Machine-learning estimates, not calculations

Formula & Space group & Case & Method & Result \\
\hline
4H-SiC & - & In_C-Zn_Si & ML-HSE06 hybrid DFT & E_bind (positive means attraction) for In_C^{0} + Zn_Si^{1-} ⇌ (In_C–Zn_Si)^{1-} 1.96 eV \\
rutile TiO2 & P42/mnm & Cl_i diffusion, triply positive & surrogate r2SCAN meta-GGA & migration barrier 1.29 eV \\